| Compound | Symmetry | System | Method | Remark | Result |
|---|---|---|---|---|---|
| a-Zn0.76Al0.11W0.09Mg0.04O1.235 | - | - | ML-r2SCAN+rVV10 | a learned potential made the glass | modulus of elasticity 90 GPa |
| triclinic RhSc7O12 | #2 | H interstitial (H_i), in the growth limit that most favours this defect | ML-r2SCAN with HSE06 band edges | further charges may be stable | formation energy (EF = Eg/2) 1.37 eV |
| film of tetragonal NbTe4(110) on face-centered cubic Au(111), lattice match 2 | - | - | ML-r2SCAN+rVV10 | this method failed a lab check | ideal work of separation 0.98 J/m2 |
| amorphous Al68Si32 oxynitride with 22% N | - | - | ML-r2SCAN+rVV10 | a learned potential made the glass | energy of formation -2.66 eV/atom |